{"compound": "Al6SiBi", "space_group": "P1, triclinic", "method": "ML-r²SCAN", "SOC-corrected cohesive energy [eV atom⁻¹]": 3.33}
{"compound": "Cs2CdBr2F2", "space_group": "I4/mmm, tetragonal", "method": "ML-r2SCAN+rVV10", "SOC-corrected cohesive energy [eV atom⁻¹]": 3.25}
{"compound": "MgCdS2", "space_group": "Cm", "method": "ML-r2SCAN+rVV10", "SOC-corrected cohesive energy [eV atom⁻¹]": 3.53}
{"compound": "C8H8Br2N4O2Re", "space_group": "C2/c, monoclinic", "method": "ML-r2SCAN+rVV10", "SOC-corrected cohesive energy [eV atom⁻¹]": 4.87}
{"compound": "YGa3O6", "space_group": "P21/c", "method": "ML-r2SCAN+rVV10", "SOC-corrected cohesive energy [eV atom⁻¹]": 5.58}
{"compound": "AgSnAsS4", "space_group": "Imma, orthorhombic", "method": "ML-r²SCAN", "SOC-corrected cohesive energy [eV atom⁻¹]": 3.20}
{"compound": "NaBiTe2", "space_group": "R-3m", "method": "ML-r2SCAN+rVV10", "SOC-corrected cohesive energy [eV atom⁻¹]": 2.47}
{"compound": "Ti4AuC2As", "space_group": "P-6m2, hexagonal", "method": "ML-r²SCAN", "SOC-corrected cohesive energy [eV atom⁻¹]": 5.89}
{"compound": "Tl2OsCl2F4", "space_group": "C2/m, monoclinic", "method": "ML-r²SCAN", "SOC-corrected cohesive energy [eV atom⁻¹]": 3.50}
{"compound": "Ra2Mg2Sb2O", "space_group": "P6_3/mmc, hexagonal", "method": "ML-r2SCAN+rVV10", "SOC-corrected cohesive energy [eV atom⁻¹]": 3.72}
{"compound": "NbCu12As3", "space_group": "P4/mmm, tetragonal", "method": "ML-r²SCAN", "SOC-corrected cohesive energy [eV atom⁻¹]": 3.84}
{"compound": "NbPd2Zn", "space_group": "P4/mmm, tetragonal", "method": "ML-r²SCAN", "SOC-corrected cohesive energy [eV atom⁻¹]": 4.50}
{"compound": "ClMgPtAu", "space_group": "R3m, rhombohedral", "method": "ML-r²SCAN", "SOC-corrected cohesive energy [eV atom⁻¹]": 3.64}
{"compound": "ScInAgAuO4", "space_group": "Pbcm, orthorhombic", "method": "ML-r2SCAN+rVV10", "SOC-corrected cohesive energy [eV atom⁻¹]": 4.96}
{"compound": "Pd5NiAg2", "space_group": "Pbam, orthorhombic", "method": "ML-r²SCAN", "SOC-corrected cohesive energy [eV atom⁻¹]": 3.91}
{"compound": "Y4Mn8Al2Si3Au3", "space_group": "P4/nmm", "method": "ML-r²SCAN", "SOC-corrected cohesive energy [eV atom⁻¹]": 4.26}